Estimates for ideal, clean interfaces

## tetragonal Cu₂ZnGeS₄(110) with an orthorhombic Rh₂O₃(100) overlayer
ML-estimated r2SCAN+rVV10 results
W_sep: 0.96 J/m2

## I41/a SrMoO4(001) on I41/a BaMoO4(112)
ML-estimated r2SCAN+rVV10 results
W_sep: 0.89 J/m2

## hexagonal NbAu₂(112̄0) with a cubic HfW₂(100) overlayer
ML-estimated r2SCAN+rVV10 results
W_sep: 4.86 J/m2

## half-Heusler YNiSb(100) with a cubic CdSe(100) overlayer
ML-estimated r2SCAN+rVV10 results
W_sep: 1.64 J/m2

## I4/mcm Mo5Si3(110) on P63/mcm Hf5Al3N(10-10)
ML-estimated r2SCAN+rVV10 results
W_sep: 3.74 J/m2

## hexagonal NiSb(0001) with a cubic YPt₃(100) overlayer
ML-estimated r2SCAN+rVV10 results
W_sep: 3.53 J/m2

## face-centered cubic Pd(111) with a tetragonal TiAl₃(001) overlayer
ML-estimated r2SCAN+rVV10 results
W_sep: 4.93 J/m2

## tetragonal LaOCl(001) with a trigonal Pr₂O₂Se(011̄1) overlayer
ML-estimated r2SCAN+rVV10 results
W_sep: 0.55 J/m2